Q: What does ML-r²SCAN give for the (103) surface of Co4Pt5 in I4/mmm?
A: The surface formation energy is 2.04 J m⁻².

Task: estimate the ML-HSE result for GaSb3O6 in P21/c.
Answer: predicted bandgap energy 3.29 eV

Q: What does ML-r²SCAN give for GdSi2 on AlGaN2(0001)?
A: The interfacial energy is 0.49 J m⁻².

Q: What does ML-r2SCAN+D3 give for amorphous Te0.75As0.13Ge0.12 (remark: a learned potential made the glass)?
A: The form. energy is 0.10 eV atom⁻¹.

Task: estimate the ML-r²SCAN result for PbAt2 in R-3m (for T = 300 K).
Answer: lattice thermal conductivity without isotope scattering 0.66 W/mK

Q: What does ML-r²SCAN give for Ti4MoBi2 intermetallic in I4/mcm?
A: The bulk modulus B is 86 GPa.

Task: estimate the ML-r2SCAN+U result for Co2Cu4As3PO16 in Cmc21 (remark: without LO-TO splitting).
Answer: ω_max(Γ) 1023 1/cm

Q: What does ML-r²SCAN give for the (110) surface of BaSrIn2 in P4/mmm?
A: The surface formation energy is 0.54 J m⁻².

Q: What does ML-r2SCAN+rVV10 give for Rb2HgBr4 (rubidium mercury bromide) in Pnma?
A: The electron band mass is 0.55 mₑ.

Q: What does ML-r²SCAN give for CuY2B4O10 in P21/c (remark: without LO-TO splitting)?
A: The ω_max(Γ) is 1147 1/cm.

Q: What does ML-r²SCAN give for the interface between ErGa3 and Ge(001)?
A: The interfacial energy is 0.41 J m⁻².

Q: What does ML-r2SCAN+rVV10 with HSE06 band edges give for a Hg-site vacancy in HgCdS2 (mercury cadmium sulfide) in Pna21 (in the growth regime where the defect forms most readily) (remark: further charges may be stable)?
A: The energy of defect formation with the Fermi level at the gap centre is 1.92 eV.

Task: estimate the ML-r2SCAN+rVV10 result for Al2Te2O in Imm2.
Answer: r2SCAN-BTE orientationally averaged lattice thermal conductivity at 300 K in the isotopically pure limit 8.4 W/mK

Task: estimate the ML-r2SCAN+rVV10 result for Sr2Au3Sn intermetallic in Pmm2.
Answer: formation energy per atom -0.76 eV atom⁻¹

Task: estimate the ML-r²SCAN result for LaCrSbO6 in Im-3m.
Answer: modulus of rigidity 71 GPa

Task: estimate the ML-HSE06+SOC result for the In0.125Al0.125Ga0.75As/In0.5Ga0.5P heterojunction on a (001) GaP0.375Sb0.625 substrate (remark: this method failed a lab check).
Answer: valence-band edge of In0.125Al0.125Ga0.75As above that of In0.5Ga0.5P 0.32 eV

Task: estimate the ML-r2SCAN+U result for Ti5IrO12 (titanium iridium oxide) in F222.
Answer: bulk modulus B 214 GPa

Task: estimate the ML-RPBE result for the (116) surface of Cu3Al2IrO6 in I4mm.
Answer: OH adsorption energy (RPBE) -0.47 eV

Task: estimate the ML-r²SCAN result for SrZn2AlGe (strontium zinc aluminum germanide) in I4mm.
Answer: ρ(300 K) 15.8 μΩ cm

Task: estimate the ML-HSE06+SOC result for In0.1875Ga0.8125As/In0.5Ga0.5As on GaP0.5Sb0.5(001) (remark: this method failed a lab check).
Answer: valence-band edge of In0.1875Ga0.8125As above that of In0.5Ga0.5As -0.05 eV

Task: estimate the ML-r²SCAN result for the (1 0 0) face of Be4SeS3 in Pmn21.
Answer: surface formation energy 0.59 J m⁻²

Task: estimate the ML-r²SCAN result for RaCdGa4O8 (radium cadmium gallium oxide) in P3m1.
Answer: formation energy per atom -2.11 eV atom⁻¹

Q: What does an ML model of a dielectric-dependent hybrid+SOC give for PbZr0.25Ti0.75O3/Ba0.5Sr0.5TiO3 on Sr0.5Ca0.5Zr0.75Ti0.25O3(001) (remark: this method failed a lab check)?
A: The valence-band edge of PbZr0.25Ti0.75O3 above that of Ba0.5Sr0.5TiO3 is 0.67 eV.

Q: What does ML-r2SCAN+rVV10 with HSE06 band edges give for monolayer arsenene on Bi(01-12) (remark: this method failed a lab check)?
A: The n-type Schottky barrier height is 0.70 eV.